## Sr2Mg5Zn3 (Cmc2_1)
ML-r2SCAN results
reflectance at 633 nm: 72 %

## Y2MnS4 (Fd-3m)
ML-r2SCAN results
separation between the lowest conduction band and the next one of the same spin: 0.3 eV

## Er2Al4SnCN2O10 (Pm)
ML-r2SCAN results
polaron effective mass m*p (electron): 1.2 m₀

## Ag8Mn8O27 (P-4m2)
ML-r2SCAN+U results
magnetisation μ0M: 0.30 T